Learned estimates of DFT results for known or invented materials

Task: estimate the ML-r2SCAN+rVV10 result for orthorhombic RbBaNbO₄ in No. 62.
Answer: heat of formation -2.93 eV per atom

Task: estimate the ML-DFT (r2SCAN) result for hexagonal Zr₃RuGa₃Si₂ in No. 189.
Answer: heat of formation -0.69 eV per atom

Task: estimate the ML-DFT (r2SCAN) result for trigonal FeGa₁₅Si₁₆O₄₈ in No. 157.
Answer: heat of formation -2.43 eV per atom

Q: What does ML-DFT (r2SCAN) give for cubic YZr₂Sn in No. 225?
A: The heat of formation is -0.32 eV per atom.

Q: What does ML-r2SCAN+U give for Cu4Cr7SbO16 in P2/m?
A: The heat of formation is -1.88 eV per atom.

Task: estimate the ML-HSEsol result for Ac2TeSe2 in P2/c.
Answer: heat of formation -2.18 eV per atom

Task: estimate the ML-DFT (r2SCAN) result for orthorhombic Ba₃Cu₃Zn₂ in No. 63.
Answer: heat of formation -0.07 eV per atom

Q: What does ML-DFT (r2SCAN) give for cubic LiCuIrAl in No. 216?
A: The heat of formation is -0.52 eV per atom.

Q: What does ML-DFT (r2SCAN) give for monoclinic CdZnP₂O₇ in No. 5?
A: The heat of formation is -2.17 eV per atom.

Q: What does ML-r2SCANh give for tetragonal ordered Cd₀.₂₅Zn₀.₇₅Te in No. 121?
A: The heat of formation is -0.61 eV per atom.

Task: estimate the ML-DFT (r2SCAN) result for AlBe2 in Fd-3m.
Answer: heat of formation 0.04 eV per atom

Q: What does ML-DFT (r2SCAN) give for Ni6Zn3Ga in P21/m?
A: The heat of formation is -0.21 eV per atom.

Task: estimate the ML-r2SCAN+rVV10 result for rhombohedral Th₂InSb in No. 166.
Answer: heat of formation -0.67 eV per atom

Task: estimate the ML-r2SCAN+rVV10 result for CsNdHgSe3 in Cmcm.
Answer: heat of formation -1.47 eV per atom

Q: What does ML-DFT (r2SCAN) give for cubic CaIr₄As₁₂ in No. 204?
A: The heat of formation is -0.50 eV per atom.

Task: estimate the ML-HSEsol result for triclinic KIn₃Al₄Se₈ in No. 1.
Answer: heat of formation -0.88 eV per atom